Machine-learning estimates, not calculations

ML-r2SCAN+rVV10 gives a ZrSi$_{2}$(010) [Cmcm]/ZnIn$_{2}$Se$_{4}$(100) [I-4] junction (remark: this method failed a lab check: work of separation) a W$_{sep}$ of 1.51 J/m².

ML-r2SCAN+rVV10 gives a NbAs(103) [I4$_{1}$md]/ThTe(100) [Pm-3m] junction a W$_{sep}$ of 3.22 J/m².

ML-r2SCAN+rVV10 gives a TaS$_{2}$(0001) [P6$_{3}$/mmc]/ScAlN$_{2}$(100) [Pmc2$_{1}$] [wurtzite (11-20)] junction (remark: this method failed a lab check: work of separation) a W$_{sep}$ of 1.05 J/m².

ML-r2SCAN+rVV10 predicts that a Ta$_{5}$B$_{6}$(010) [Cmmm]/MoTe$_{2}$(001) [P2$_{1}$/m] junction has a W$_{sep}$ of 1.08 J/m².

ML-r2SCAN+rVV10 predicts that a TiSb$_{2}$(110) [I4/mcm]/Ba$_{4}$As$_{2}$O(101) [I4/mmm] junction (remark: this method failed a lab check: work of separation) has a W$_{sep}$ of 1.01 J/m².

ML-r2SCAN+rVV10 gives a Pa(110) [I4/mmm]/CuInS$_{2}$(101) [I-42d] junction (remark: this method failed a lab check: work of separation) a W$_{sep}$ of 2.79 J/m².

ML-r2SCAN+rVV10 predicts that an Au(111) coating on scheelite-type CaWO$_{4}$(112) (remark: this method failed a lab check: a work of adhesion's change between two substrates) has a W$_{sep}$ of 0.49 J/m².

ML-r2SCAN+rVV10 predicts that a Hf(0001) coating on C49-type HfSi$_{2}$(111) (remark: this method has passed no lab check, and failed one on pairs that react) has a W$_{sep}$ of 4.14 J/m².

ML-r2SCAN+rVV10 gives a NbN(100) [Fm-3m]/CaCrO$_{4}$(110) [I4$_{1}$/amd] junction (remark: this method failed a lab check: work of separation) a W$_{sep}$ of 1.36 J/m².

ML-r2SCAN+rVV10 gives a Si$_{2}$N$_{2}$O(010) [Cmc2$_{1}$]/SrSi$_{6}$N$_{8}$(100) [Imm2] junction a W$_{sep}$ of 4.91 J/m².

ML-r2SCAN+rVV10 predicts that an InBi(001) [P4/nmm]/Zr$_{3}$Te(100) [I-4] junction has a W$_{sep}$ of 1.88 J/m².

ML-r2SCAN+rVV10 predicts that a Mo(100) [Im-3m]/Ag$_{2}$BaGeS$_{4}$(001) [I-42m] junction (remark: this method failed a lab check: work of separation) has a W$_{sep}$ of 2.58 J/m².

ML-r2SCAN+rVV10 gives a CoAl(110) [Pm-3m]/CoGe(100) [C2/m] junction a W$_{sep}$ of 3.01 J/m².

ML-r2SCAN+rVV10 gives a Sr(001) coating on molybdenum disilicide-type WSi$_{2}$(101) (remark: this method has passed no lab check, and failed one on pairs that react) a W$_{sep}$ of 2.16 J/m².

ML-r2SCAN+rVV10 gives a TiO(201) [C2/m]/NaCl(100) [Fm-3m] junction (remark: this method failed a lab check: work of separation) a W$_{sep}$ of 0.71 J/m².

ML-r2SCAN+rVV10 predicts that I4/mmm WSi2(101) on P6/mmm ZrB2(0001) has a W$_{sep}$ of 4.53 J/m².

ML-r2SCAN+rVV10 gives Ag(001) on TaN(10−11) (ε-TaN structure) (remark: this method has passed no lab check, and failed one on pairs that react) a W$_{sep}$ of 2.02 J/m².

ML-r2SCAN+rVV10 predicts that a PtIn$_{2}$(111) [Fm-3m]/MnPS$_{3}$(001) [C2/m] junction (remark: this method failed a lab check: work of separation) has a W$_{sep}$ of 0.39 J/m².

ML-r2SCAN+rVV10 gives Fm-3m NiSi2(111) on C2/c Bi2Ti4O11(20-1) (remark: this method failed a lab check: work of separation) a W$_{sep}$ of 0.97 J/m².

ML-r2SCAN+rVV10 gives an Au(111) [Fm-3m]/OsP$_{2}$(010) [Pnnm] junction (remark: this method failed a lab check: work of separation) a W$_{sep}$ of 2.21 J/m².

ML-r2SCAN+rVV10 predicts that a CoSi$_{2}$(111) [Fm-3m]/SrCl$_{2}$(111) [Fm-3m] junction (remark: this method failed a lab check: work of separation) has a W$_{sep}$ of 0.31 J/m².

ML-r2SCAN+rVV10 predicts that a TiAl(101) [P4/mmm]/Ti(10-11) [P6$_{3}$/mmc] junction has a W$_{sep}$ of 3.79 J/m².

ML-r2SCAN+rVV10 gives P63/mmc Dy(0001) on P63mc Ru7B3(0001) a W$_{sep}$ of 4.66 J/m².

ML-r2SCAN+rVV10 gives a LuS(100) [Fm-3m]/Li$_{3}$N(10-10) [P6/mmm] junction (remark: this method failed a lab check: work of separation) a W$_{sep}$ of 1.37 J/m².

ML-r2SCAN+rVV10 gives a PtIn$_{2}$(111) [Fm-3m]/LiZn(111) [Fd-3m] junction a W$_{sep}$ of 2.02 J/m².

ML-r2SCAN+rVV10 gives a HfB$_{12}$(100) [Fm-3m]/Cu(111) [Fm-3m] junction a W$_{sep}$ of 3.35 J/m².

ML-r2SCAN+rVV10 predicts that a Pb(001) coating on baryte-type BaSO$_{4}$(100) (remark: this method failed a lab check: a work of adhesion's change between two substrates) has a W$_{sep}$ of 0.36 J/m².

ML-r2SCAN+rVV10 gives a CaAg(010) [Cmcm]/LaBr$_{3}$(10-10) [P6$_{3}$/m] junction (remark: this method failed a lab check: work of separation) a W$_{sep}$ of 0.59 J/m².

ML-r2SCAN+rVV10 predicts that a Sc$_{3}$InN(100) [Pm-3m]/Pd$_{2}$B(010) [Pnnm] junction has a W$_{sep}$ of 3.05 J/m².

ML-r2SCAN+rVV10 predicts that a V$_{3}$B$_{4}$(001) [Immm]/BaTe$_{3}$(100) [P-42$_{1}$m] junction (remark: this method failed a lab check: work of separation) has a W$_{sep}$ of 2.68 J/m².

ML-r2SCAN+rVV10 gives a GaSe(0001) [P6$_{3}$/mmc]/CaZnF$_{4}$(112) [I4$_{1}$/a] junction a W$_{sep}$ of 0.34 J/m².

ML-r2SCAN+rVV10 gives a Pb(111) [Fm-3m]/PdCu$_{3}$(100) [Pm-3m] junction a W$_{sep}$ of 2.29 J/m².